Estimates for ideal, clean interfaces

Calculations on a tetragonal CuAl2(110)/hexagonal MoC(11-20) stack with surrogate r2SCAN+rVV10 yield an interface separation energy of 3.42 J m⁻².
With surrogate r2SCAN+rVV10, we obtain for a cubic TmAu(111)/tetragonal Sr4P2O(101) stack (remark: this method failed a lab check: work of separation) an interface separation energy of 1.57 J m⁻².
With surrogate r2SCAN+rVV10, we obtain for a hexagonal CdS(10-10)/CaFe2O4-type SrY2O4(100) stack an interface separation energy of 0.65 J m⁻².
With surrogate r2SCAN+rVV10, we obtain for an A15 W(100)/orthorhombic Nb2B3(010) stack an interface separation energy of 5.06 J m⁻².